At the ML-DFT (r2SCAN) level, BaCoGe2Pd (#129) shows a largest magnetic moment from the spin density integrated over an atomic sphere of 1.48 μB. According to ML-hybrid DFT (HSE06), InScSe3Zn (#63) has a refractive index n of 2.91. According to ML-DFT (r2SCAN), AuPdRhSn (#2) has a daylight transmittance of a 10 nm film of 26.8 %. According to ML-DFT (r2SCAN), FRh4Si (#36) has a ρλ product along the best axis of 11.1 ×10⁻¹⁶ Ω m². According to ML-DFT (r2SCAN), Al4RhZn3 (#123) has a density of states at the Fermi level of 0.252 per eV per atom. At the ML-DFT (r2SCAN) level, NbPdTi2 (#123) shows a ρ of 7.52 g/cm³. According to ML-r2SCAN+rVV10 and HSE06, Ge(IO3)(OH) (Pnma) has a summed IR intensity ΣI_IR of 6406 km/mol. According to ML-r2SCAN+rVV10, CsGaS8Sb2Sr2 (#36) has a me*[001] of 1.03 m₀.